# Machine-learning estimates for known or invented materials (not first-principles results)

[ML-r2SCAN+rVV10] InLuBr6 (C2): energy separation between the two highest valence bands = 0.015 eV